Estimates from a network trained on simulations for real and hypothetical materials (not calculations):

## Ga(010) on KCl(001) (rock salt structure)
ML-r2SCAN+rVV10 with HSE06 band edges results
electron Schottky barrier: 3.62 eV

## Si/GaAsP (P content 43.75%) heterojunction, strained to InP (110)
ML-HSE06+SOC results
remark: this method failed a lab check
conduction-band edge of GaAs₀.₅₆₂₅P₀.₄₃₇₅ above that of Si: 0.26 eV

## AgBe₂F₆K in C2/c
ML-DFT (r2SCAN) results
hole mass: 22.4 mₑ

## Fm-3m LiF(100) on Pmn21 Cu2MgSiSe4(010)
ML-r2SCAN+rVV10 with HSE06 band edges results
valence-band edge of LiF above that of Cu₂MgSiSe₄: -4.22 eV

## AsLiMo₂S₃ in Pm
ML-r2SCAN+rVV10 results
remark: without LO-TO splitting
top zone-centre optical mode: 460 cm⁻¹

## Fe₅Hf₁₆Mn₆NSe₁₆ in P-3m1
ML-r2SCAN+U results
E_form: -1.01 eV atom⁻¹

## BeMg₃Se₄ in I-42m
ML-G0W0 with spin-orbit coupling results
estimated energy gap: 4.59 eV

## O₅SSrZn in C2/c
ML-DFT (r2SCAN) results
conduction-band effective mass: 0.48 mₑ

## ScNiCuSi2 in I-4m2, (001) surface
ML-DFT (r2SCAN) results
surface formation energy: 1.99 J/m^2

## amorphous Zr₀.₇₄Ti₀.₁₈Mg₀.₀₈
ML-DFT (r2SCAN) results
remark: a learned potential made the glass
E_form: 0.16 eV atom⁻¹

## Mo₃Ge(110)/Mo₃B₂(100) interface
ML-r2SCAN+rVV10 results
remark: this method failed a lab check
ideal work of separation: 6.07 J/m^2

## Cl₂Mg₂Se in P-3m1
ML-r2SCAN+rVV10 results
elastic shear modulus: 19.2 GPa

## Ac₂PSb in P6₃/mmc
ML-r2SCAN+rVV10 results
E_form: -1.57 eV atom⁻¹

## AgIr₅Li₈Ni₅Zn in P4/mmm
ML-DFT (r2SCAN) results
plasma energy: 4.86 eV

## Cu₃Ge(001)/CuGaO₂(01-12)
ML-r2SCAN+rVV10 with HSE06 band edges results
remark: this method failed a lab check
electron Schottky barrier: 0.92 eV

## As₃SbSi₂Zn₂ in C2, Na(Zn)
ML-DD-RSH-CAM results
remark: further charges may be stable
(1-/0) defect level above the top of the valence band: 0.01 eV

## β-AlIn₀.₅Ga₀.₅O₃/β-AlGaO₃ heterojunction, strained to β-Al₀.₇₅In₀.₂₅GaO₃ (001)
an ML model of a dielectric-dependent hybrid+SOC results
remark: this method failed a lab check
conduction-band edge of β-AlGaO₃ above that of β-AlIn₀.₅Ga₀.₅O₃: 0.75 eV

## Fe₃SiSr₄ in R32, neutral v(Fe), under iron-rich conditions
ML-DFT (r2SCAN) results
defect formation energy: 0.51 eV

## amorphous Si₀.₆Sc₀.₄O₁.₈/GaP insulator-semiconductor interface
ML-r2SCAN with hybrid band edges results
remark: a learned potential made the glass; this method failed a lab check
conduction band offset (CBO, barrier for electrons): 2.52 eV

## digallium triselenide in Cc, Liᵢ, under the most favorable growth conditions for the defect
ML-r2SCAN with HSE06 band edges results
remark: further charges may be stable
ΔHf (EF = E_VBM + Eg/2): 0.35 eV

## Ba₂F₆Ti in P2₁
ML-r2SCAN+U results
E_form: -3.88 eV atom⁻¹

## AgAsBaTe₃ in P2₁/m, (001) facet
ML-r2SCAN+rVV10 results
surface formation energy: 0.41 J/m^2

## AgAlCd₂S₄ in Cmmm, pair of S_Al and Al_S antisite defects, charge: 0
ML-r2SCAN+rVV10 results
formation energy of a pair of neighbouring anti-site defects: 3.69 eV

## amorphous Al0.8Ti0.2O1.2 on GaN
ML-r2SCAN with hybrid band edges results
remark: a learned potential made the glass; this method failed a lab check
conduction band offset (CBO, barrier for electrons): 1.90 eV

## SrCaLa4Hf5SnO20 in F-43m
ML-hybrid DFT (HSE06) results
high-frequency dielectric constant: 4.07

## SrHfO₃/KTa₀.₂₅Nb₀.₇₅O₃ heterojunction, strained to SrTiO₃ (001)
an ML model of a dielectric-dependent hybrid+SOC results
remark: this method failed a lab check
valence-band edge of SrHfO₃ above that of KTa₀.₂₅Nb₀.₇₅O₃: -0.21 eV

## AsGa₂Hf₉Ta₆ in C2, (11-1) facet
ML-DFT (r2SCAN) results
surface formation energy: 2.12 J/m^2

## CrGaMnMoO₈ in P3, (10-10) facet
ML-DFT (r2SCAN) results
VBM depth below vacuum: 6.47 eV

## SrZrGe2O7 in C2, Sr and Zr on each other's sites, charge: 0
ML-DFT (r2SCAN) results
formation energy of a pair of neighbouring anti-site defects: 2.46 eV

## BaHf₀.₇₅Ge₀.₂₅O₃/Ba₀.₅Ca₀.₅Sn₀.₂₅Ge₀.₇₅O₃ heterojunction, strained to AgTa₀.₂₅Nb₀.₇₅O₃ (001)
an ML model of a dielectric-dependent hybrid+SOC results
remark: this method failed a lab check
conduction-band edge of Ba₀.₅Ca₀.₅Sn₀.₂₅Ge₀.₇₅O₃ above that of BaHf₀.₇₅Ge₀.₂₅O₃: -3.11 eV

## La₂SiO₅(−101) with a Ta(110) overlayer
ML-r2SCAN+rVV10 with HSE06 band edges results
electron Schottky barrier: 2.02 eV

## InPtSr in Pnma, (100) facet
ML-r2SCAN+rVV10 results
work function: 2.49 eV